Estimates, from a fitted model

compound | ML-estimated formation enthalpy [eV/atom]
Cs(CuSe)2: -0.64
Cs2BaBr6: -1.87
Si4Ni3.284Co13.136 (space group Cmcm): -0.30
Zn3Bi: 0.05
InAg: -0.07
Sc5CuS8: -1.94
Pd5Ge: -0.31
dicesium selenide: -1.32